# Approximate values from a learned model for known or invented materials (not first-principles results)

Formula & Space group & Functional & Result \\
\hline
Be3SmN3 & Pm-3n & ML-r2SCAN & calculated density 5.57 g/cm3 \\
Al11PtY3 & P4/mmm & ML-r2SCAN & C13 51 GPa \\